Estimates for ideal, clean interfaces

Calculations on the Fm-3m titanium carbide (100)/Pnma lead bromide (001) interface with ML-predicted r2SCAN+rVV10 (remark: this method failed a lab check: work of separation) yield a work of separation of 0.43 J/m^2.

With ML-predicted r2SCAN+rVV10, we obtain for the Pm-3m AuZn(100)/F-43m TmNiSb(100) interface (remark: this method failed a lab check: work of separation) a work of separation of 2.38 J/m^2.